| formula | space group | functional | clamped-ion dielectric permittivity ε(∞) |
|---|---|---|---|
| Sr5Cr2N7 | P-1, #2 | ML-DFT (r2SCAN) | 5.76 |
| ZnZr4O9 | C2/m, #12 | ML-hybrid DFT (HSE06) | 4.35 |